Machine-learning estimates, not calculations

We ran estimated DFT-HSE06 on vacancy-mediated Te diffusion on the O sublattice in α-quartz germanium oxide (q = 0) and found that its migration barrier is 3.84 eV.
When Lu_i diffusion in wurtzite gallium(III) nitride (q = +1) is calculated with ML-estimated DFT-HSE06, the migration barrier is 1.74 eV.
We ran estimated DFT-HSE06 on Be on W's site next to C on W's site in 2H-WS2 (space group P63/mmc) and found that its binding energy Eb (energy cost of separating the pair) for (Be_W-C_W)^{2-} formed from Be_W^{-} + C_W^{-} is 0.5 eV.
We ran estimated DFT-HSE06 on As on Al's site next to Ti on Al's site in α-Al2O3 (space group R-3c) and found that its binding energy Eb (energy cost of separating the pair) for (As_Al-Ti_Al)^{3-} formed from As_Al^{2-} + Ti_Al^{-} is -0.18 eV.
When an As vacancy neighboring a H interstitial defect in B3 aluminum arsenide is calculated with ML-DFT-HSE06 (remark: shallow levels aren't counted), the charge-state transition level (0/-) under the CBM is 0.34 eV.
When Co_i diffusion in zinc-blende gallium(III) arsenide (q = 0) is calculated with ML-estimated DFT-r2SCAN, the migration barrier is 0.29 eV.
When Ag replacing Hf neighboring Ti replacing Hf in ferroelectric orthorhombic hafnium dioxide is calculated with ML-predicted DFT-HSE06, the binding energy Eb (energy cost of separating the pair) for neutral pair from neutral constituents is 0.37 eV.
We ran ML-DFT-HSE06 on Au replacing C neighboring B replacing C in 3C-silicon carbide and found that its binding energy Eb (energy cost of separating the pair) for EF at the VBM is 0.96 eV.
We ran estimated DFT-HSE06 on Ag on W's site next to C on Se's site in 2H-WSe2 (space group P63/mmc) and found that its binding energy Eb (energy cost of separating the pair) for (Ag_W-C_Se)^{-} formed from Ag_W^{0} + C_Se^{-} is 0.73 eV.
We ran ML-DFT-HSE06 on a Se vacancy neighboring a Be interstitial defect in zinc-blende ZnSe (remark: shallow levels aren't counted) and found that its charge-state transition level (4+/2+) referenced to the VBM is 0.23 eV.
We ran ML-predicted DFT-HSE06 on Ag replacing Zr neighboring an O antisite on the Zr site in monoclinic zirconium oxide (space group P21/c) (remark: shallow levels aren't counted) and found that its charge-state transition level (3-/4-) referenced to the VBM is 3.77 eV.
When Al_i diffusion in tetragonal strontium titanium oxide (q = +1) is calculated with estimated DFT-r2SCAN, the migration barrier is 1.23 eV.
We ran estimated DFT-HSE06 on Ag on Zn's site next to W on Zn's site in ZnTe (space group F-43m) and found that its binding energy Eb (energy cost of separating the pair) for (Ag_Zn-W_Zn)^{+} formed from Ag_Zn^{-} + W_Zn^{2+} is 0.58 eV.
We ran surrogate DFT-HSE06 on a substitutional Ge atom neighboring a Mn interstitial defect in silicon-I and found that its binding energy Eb (energy cost of separating the pair) for (Ge_Si-Mn_i)^{2+} formed from Ge_Si^{0} + Mn_i^{2+} is -0.01 eV.
When a substitutional Bi atom neighboring a substitutional F atom in diamond-cubic germanium (space group Fd-3m) is calculated with surrogate DFT-HSE06, the binding energy Eb (energy cost of separating the pair) for EF at the CBM is 1.58 eV.
When P replacing In neighboring a vanadium interstitial defect in bixbyite indium sesquioxide (space group Ia-3) is calculated with surrogate DFT-HSE06 (remark: shallow levels aren't counted), the charge-state transition level (5+/3+) referenced to the VBM is 1.39 eV.
When Fe_i diffusion in wurtzite zinc(II) oxide (q = +3) is calculated with surrogate DFT-r2SCAN, the migration barrier is 0.97 eV.
We ran ML-DFT-HSE06 on a Be vacancy neighboring a N interstitial defect in α-beryllia and found that its binding energy Eb (energy cost of separating the pair) for (V_Be-N_i)^{-} formed from V_Be^{2-} + N_i^{+} is 3.83 eV.
When N on O's site next to Si on La's site in hexagonal La2O3 (space group P-3m1) is calculated with estimated DFT-HSE06 (remark: shallow levels aren't counted), the charge-state transition level (0/2-) referenced to the VBM is 4.75 eV.
We ran ML-estimated DFT-HSE06 on Li replacing Ce neighboring Na replacing Ce in ceria (cerium(IV) oxide) (remark: shallow levels aren't counted) and found that its charge-state transition level (3-/4-) referenced to the VBM is 1.69 eV.
When interstitial Cu next to interstitial H in alpha-quartz SiO2 (space group P3221) is calculated with ML-DFT-HSE06 (remark: shallow levels aren't counted), the charge-state transition level (3+/2+) referenced to the VBM is 0.67 eV.
When O replacing S neighboring a N interstitial defect in molybdenite (molybdenum(IV) sulfide) (space group P63/mmc) is calculated with ML-predicted DFT-HSE06, the binding energy Eb (energy cost of separating the pair) for (O_S-N_i)^{-} formed from O_S^{0} + N_i^{-} is 0.48 eV.
We ran ML-DFT-HSE06 on B on Sn's site next to Be on Sn's site in alpha-SnO (space group P4/nmm) (remark: shallow levels aren't counted) and found that its charge-state transition level (0/-) referenced to the VBM is 0.38 eV.
We ran ML-DFT-HSE06 on Be on In's site next to interstitial In in zinc-blende InP (space group F-43m) and found that its binding energy Eb (energy cost of separating the pair) for EF at midgap is 1.73 eV.
We ran ML-DFT-HSE06 on As replacing N neighboring Sc replacing Al in wurtzite aluminum nitride and found that its binding energy Eb (energy cost of separating the pair) for (As_N-Sc_Al)^{2+} formed from As_N^{2+} + Sc_Al^{0} is 0.4 eV.
When Sc replacing Hf neighboring a Hf vacancy in HfZrO4 (HZO) (space group Pc) (compositionally ordered alloy) is calculated with surrogate DFT-HSE06 (remark: shallow levels aren't counted), the charge-state transition level (-/2-) referenced to the VBM is 1.83 eV.
When Cl on O's site next to In on Si's site in Si2N2O (space group Cmc21) is calculated with surrogate DFT-HSE06 (remark: shallow levels aren't counted), the charge-state transition level (0/2-) referenced to the VBM is 5.25 eV.
When Ga on Ca's site next to interstitial Mn in CaF2 (space group Fm-3m) is calculated with ML-predicted DFT-HSE06 (remark: shallow levels aren't counted), the charge-state transition level (+/0) referenced to the VBM is 6.83 eV.
When Se migration by the vacancy mechanism in Au (space group Fm-3m) (fcc, on Au's site, paired with a vacancy of Au) is calculated with ML-predicted DFT-r2SCAN, the migration barrier is 0.49 eV.
When Mo replacing Cd neighboring a vanadium interstitial defect in zinc-blende cadmium telluride is calculated with ML-DFT-HSE06, the binding energy Eb (energy cost of separating the pair) for EF at the VBM is -0.44 eV.
When K replacing Y neighboring Si replacing Y in bixbyite yttrium(III) oxide is calculated with ML-DFT-HSE06, the binding energy Eb (energy cost of separating the pair) for (K_Y-Si_Y)^{3-} formed from K_Y^{2-} + Si_Y^{-} is 0.04 eV.
We ran estimated DFT-HSE06 on a Cu interstitial defect neighboring a F interstitial defect in C (carbon) (space group Fd-3m) and found that its binding energy Eb (energy cost of separating the pair) for EF at midgap is 1.68 eV.